Values estimated by a neural network for real and hypothetical materials (not simulated directly):

Se$_{3}$Ni$_{4}$Ge$_{2}$ (#12) was studied in ML-DFT (r2SCAN), where its average volume per atom equals 16.1 Å^3/atom.